{"compound": "a-Al₂O₃ covered by crystalline Ga₃Hf", "method": "ML-DFT (r2SCAN)", "remark": "a learned potential made the glass", "ideal work of separation with unrelaxed surfaces [J m-2]": 1.18}
{"compound": "Ga3W on amorphous Al2O3", "method": "ML-DFT (r2SCAN)", "remark": "a learned potential made the glass", "ideal work of separation with unrelaxed surfaces [J m-2]": 0.64}
{"compound": "a-HfO₂ covered by largely disordered HfY", "method": "ML-DFT (r2SCAN)", "remark": "a learned potential made the glass", "ideal work of separation with unrelaxed surfaces [J m-2]": 4.27}
{"compound": "a-ZrO₂ covered by largely disordered LaMo", "method": "ML-DFT (r2SCAN)", "remark": "a learned potential made the glass", "ideal work of separation with unrelaxed surfaces [J m-2]": 4.01}
{"compound": "a-Al₂O₃ covered by crystalline HfZr", "method": "ML-DFT (r2SCAN)", "remark": "a learned potential made the glass", "ideal work of separation with unrelaxed surfaces [J m-2]": 4.02}
{"compound": "a-SiO₂ covered by crystalline V₃Zr", "method": "ML-DFT (r2SCAN)", "remark": "a learned potential made the glass", "ideal work of separation with unrelaxed surfaces [J m-2]": 3.09}
{"compound": "a-SiO₂ covered by Sc₃Mg", "method": "ML-DFT (r2SCAN)", "remark": "a learned potential made the glass", "ideal work of separation with unrelaxed surfaces [J m-2]": 2.99}
{"compound": "NbIr on amorphous SiO2", "method": "ML-DFT (r2SCAN)", "remark": "a learned potential made the glass", "ideal work of separation with unrelaxed surfaces [J m-2]": 1.84}